Formula; Space group; System; Functional; Remark; Result
tetragonal RhPd31Cr2Mg12; I-42m; -; ML-r2SCAN; -; modulus of elasticity in shear 48.6 GPa
KHg2AlTe4; P3121; Al migration by the interstitial mechanism, charge: 3, path: the easiest; ML-r2SCAN+rVV10 on a learned potential's paths; -; E_m 0.63 eV
trigonal V10Ge6C; P-31m; -; ML-r2SCAN; -; unscreened plasma frequency 2.32 eV
TlBi3Te2I6; P212121; -; ML-r2SCAN+rVV10; -; bulk modulus 14.5 GPa
interface between Yb3Si5 and CdTe(001); -; -; ML-r2SCAN; -; interface energy E_int 0.14 J/m²
rhombohedral RuCu9InZn; R-3m; -; ML-r2SCAN; -; predicted E_g 0.00 eV
Ag2InFeO4; P-3m1; Ag on In's site; ML-r2SCAN with HSE06 band edges; further charges may be stable; charge-state transition level (+1/0) referenced to the VBM 0.59 eV
trigonal CrZnLiF6; P-31c; -; ML-HSE06; -; optical dielectric constant 2.36